Machine-learning estimates, not calculations

ML-estimated r²SCAN+rVV10 run on rhodium (111)/cuprite-structured cuprous oxide (111) interface (remark: this method failed a lab check: a work of adhesion's change between two substrates) finished: work of interfacial separation per unit area = 2.31 J/m2
ML-estimated r²SCAN+rVV10 run on strontium (001)/MnP-structured iridium monosilicide (011) interface (remark: this method has passed no lab check, and failed one on pairs that react) finished: work of interfacial separation per unit area = 2.24 J/m2
ML-estimated r²SCAN+rVV10 run on P6/mmm HfB2(0001) on Pm-3m TlBr(110) (remark: this method failed a lab check: work of separation) finished: interface separation energy = 1.72 J/m2
ML-estimated r²SCAN+rVV10 run on aluminum (001)/TiAl-ended antiperovskite-structured Ti3AlC (111) interface (remark: this method has passed no lab check, and failed one on pairs that react) finished: work of interfacial separation per unit area = 3.27 J/m2